Estimates from a network trained on simulations for possibly hypothetical materials.

Within ML-HSE06, Bi3InO6 (Cmc2_1) is found to have a predicted VBM–CBM gap of 3.18 eV.
Within ML-HSE06, Li3TaSe2S2(110) surface (Cmm2) (from the bulk band edges) is found to have a valence band maximum below the vacuum level of 5.88 eV.
NaI(100) with a Nb2Se3(10-1) overlayer was studied in ML-r2SCAN+rVV10 with HSE06 band edges (remark: this method failed a lab check), where its Ec − EF at the interface equals 2.88 eV.
Within ML-r2SCAN+rVV10, Ca2TaTi2(01-13) surface (P-3m1) is found to have a WF of 3.13 eV.
Ca2Ac3YGe4Ir4 (C2/m) was studied in ML-r2SCAN, where its predicted VBM–CBM gap equals 0.00 eV.
Within ML-r2SCAN+rVV10, amorphous K66Ge28B6 oxynitride with 47% N (remark: a learned potential made the glass) is found to have an elastic modulus of 31.1 GPa.
Within ML-r2SCAN+rVV10 with HSE06 band edges, monolayer ZrS3 on Au(100) (remark: this method failed a lab check) is found to have an Ec − EF at the interface of 0.17 eV.
Within ML-r2SCAN, Zr2NbC3 (Pnma) is found to have a predicted VBM–CBM gap of 0.00 eV.
Within ML-r2SCAN on a learned potential's paths, Ga diffusing interstitially in YMgGa (P-62m) (path: the easiest) is found to have a migration barrier of 0.71 eV.
FrCsBa4P10O30 (Cc) was studied in ML-r2SCAN, where its modulus of elasticity in shear equals 18.3 GPa.
Within ML-r2SCAN, SrCaCu (Cmcm) is found to have an unscreened plasma frequency of 3.74 eV.
Within ML-r2SCAN+rVV10, C12H16I2N4O5 (P-1) is found to have a predicted VBM–CBM gap of 2.30 eV.